The following values are all machine-learning estimates of the named functional's results, rather than calculations or measurements. Some random noise has been added.

Going by ML-r2SCAN, the dopant segregation energy (best interface site relative to the semiconductor interior, negative if the interface is preferred) for an extra Nb atom between lattice sites at the interface of SiGe(001) with an overlayer of Ti5Si3 (remark: an idealized interface) should be -1.7 eV.
Note that the ML-r2SCAN segregation energy for an interstitial Pt atom placed at the CoAl-on-Si(001) interface (remark: an idealized interface) is -2.56 eV.
[ML-HSE06] The binding energy (separated minus paired, all defects neutral) for the first-neighbour pair formed by interstitial Nb and H on the O sublattice in bixbyite In2O3 is about 0.4 eV.
In the case of the nearest-neighbour configuration of a single Hf atom replacing Ge and W at an interstitial site in SiGe (F-43m), the binding energy (separated minus paired, all defects neutral) from ML-HSE06 is 1.1 eV.
In the case of a substitutional Sn atom at the interface that Si(111) forms with Ca2N (remark: an idealized interface), the interface segregation energy (lowest-energy interface site minus semiconductor bulk site) from ML-r2SCAN is -0.6 eV.
For the best-site segregation energy of an extra Na atom between lattice sites at the plane of contact between Pt7Cu and Si(110) (remark: an idealized interface), ML-r2SCAN yields about -2.21 eV.
Applied to TiSi(001) (FeB structure) covered first with a sheet density of 2.5e14 O atoms per cm² and then with Ga(010) (remark: this method has passed no lab check, and failed one on pairs that react), ML-r2SCAN+rVV10 gives the relaxed film-substrate work of separation as 1.3 J/m2.
Question: For the PtSi/Ge(110) interface with P occupying one Ge site (remark: an idealized interface), what is the solute segregation energy (energy with the dopant at its preferred interface site less that with it in the semiconductor) in ML-r2SCAN? Answer: -1.43 eV.
The ML-HSE06 interstitial-to-cluster binding energy for interstitial O added to a vacancy decorated with three Si on adjacent substitutional sites in germanium (remark: all defects neutral) is about 2.9 eV.
The table lists the ML-r2SCAN+rVV10 relaxed film-substrate work of separation for Pt(001) deposited over 0.89 ML of Cl on Hf-ended orthorhombic perovskite-type SrHfO3(010) (remark: this method failed a lab check: a work of adhesion's change between two substrates) as 1.0 J/m².
Checked the ML-HSE06 pair binding energy (energy of the isolated neutral defects minus that of the neutral pair) for substitutional Cr on the Ga site as a nearest neighbour of the Pd-on-Ga substitution in zinc-blende GaAs and got about 0.6 eV.
The predicted work of adhesion (energy per area to part the interface into relaxed surfaces, leaving the impurity where the energy is lower) for the interface between Au(001) and RuSi(110) (caesium chloride structure) containing 0.67 ML of S (remark: not checked against measurements), using ML-r2SCAN, is 0.6 J/m².
Note on Cl at a site normally held by Si adjacent to one vanadium atom in place of a host Si atom in silicon (remark: all defects neutral): defect-pair binding energy with ML-HSE06 is 2.2 eV.
Evaluating the film-substrate work of separation (including relaxation, with the impurity remaining on the surface where it is more stable) for the Pt(001)/Hf-ended SrHfO3(010) (orthorhombic perovskite structure) boundary decorated with 10.5 H atoms per square nanometre (remark: not checked against measurements) with ML-r2SCAN gives 0.4 J/m².
